Approximate values from a learned model for possibly hypothetical materials

Within ML-DFT (r2SCAN), an YCo3/Si(111) stack is found to have an interface energy E_int of -0.25 J/m^2.